Surrogate-model predictions

melt-quenched amorphous Al$_{0.58}$Si$_{0.31}$Mg$_{0.11}$O$_{1.6}$; ML-r2SCAN+rVV10 (remark: a learned potential made the glass); density: 2.85 g/cc
melt-quenched amorphous Ge$_{0.49}$Si$_{0.2}$Se$_{0.31}$; ML-r2SCAN+rVV10 (remark: a learned potential made the glass); density: 4.43 g/cc
melt-quenched amorphous Nb$_{0.54}$Ti$_{0.36}$Ge$_{0.1}$O$_{2.27}$; ML-r2SCAN+rVV10 (remark: a learned potential made the glass); density: 4.19 g/cc
a-Ga$_{0.72}$Zr$_{0.28}$; ML-r2SCAN meta-GGA (remark: a learned potential made the glass); density: 6.65 g/cc